About these data: all values are estimated by a machine-learned model of the named method and are neither calculated nor measured. Some random noise has been added.

The ML-estimated DFT (r2SCAN) best-site segregation energy for one Sc atom in an interstitial position at the plane of contact between V and SiGe(110) (remark: an idealized interface) is -3.0 eV.
Note that the ML-estimated DFT (r2SCAN) interface segregation energy (lowest-energy interface site minus semiconductor bulk site) for one Sb atom in place of a host Si atom sitting between the Au film and the Si(110) surface (remark: an idealized interface) is -1.0 eV.
The segregation energy (energy change on moving the dopant from inside the semiconductor to its most stable interface site) that ML-estimated DFT (r2SCAN) assigns to an interstitial Ta atom placed at the alpha-FeSi$_2$-on-Ge(001) interface (remark: an idealized interface) is -3.97 eV.
The interface segregation energy (referenced to the dopant inside the semiconductor, negative if the best interface site attracts it) for one Zn atom in place of a host Ge atom at the junction of La$_3$Se$_4$ and Ge(001) (remark: an idealized interface), according to ML-estimated DFT (r2SCAN), is -0.8 eV.
The predicted minimum segregation energy (interface minus semiconductor interior, at the most favourable site) for substitutional Be on the Si site in the interfacial region of Sn (white tin)/Si(001) (remark: an idealized interface), using ML-estimated DFT (r2SCAN), is -1.09 eV.
For a single S interstitial located at the SiGe(001)/HfMo$_2$ (relaxed from COD 1522747) boundary (remark: an idealized interface), the segregation energy at the ML-estimated DFT (r2SCAN) level of theory is -4.02 eV.
Within ML-estimated DFT (r2SCAN), the segregation energy (final minus initial energy as the dopant leaves the semiconductor interior for the best interface site) for an interface between Li (bcc) and Ge(001) containing interstitial Na (remark: an idealized interface) comes to -0.1 eV.
For Pd at an interstitial site in the interfacial region of V$_3$Ir/Ge(001) (remark: an idealized interface), the dopant segregation energy expected from ML-estimated DFT (r2SCAN) is -1.97 eV.
ML-estimated DFT (r2SCAN) puts the minimum segregation energy (interface minus semiconductor interior, at the most favourable site) for the F_i defect at the boundary between Ge(001) and a film of amorphous Ho$_{0.7}$Si$_{0.3}$O$_{1.41}$N$_{0.16}$ (remark: an idealized interface; a learned potential made the glass) at -2.1 eV.
ML-estimated DFT (r2SCAN) dopant segregation energy (best interface site relative to the semiconductor interior, negative if the interface is preferred) for interstitial Ti at an interface site in the K/Si(001) stack (remark: an idealized interface): -0.26 eV.
The ML-estimated DFT (r2SCAN) result for the segregation energy of one Cu atom in an interstitial position at the Sc$_2$Pt (relaxed from COD 2106085)/Si(111) interface (remark: an idealized interface) is -1.4 eV.
The table lists the ML-estimated DFT (r2SCAN) segregation energy (minimum dopant energy over interface sites minus its energy within the semiconductor) for the amorphous Hf$_{0.5}$Zr$_{0.5}$O$_{1.45}$N$_{0.36}$/Si(001) heterointerface hosting a substitutional Ge atom (remark: an idealized interface; a learned potential made the glass) as about 0.1 eV.
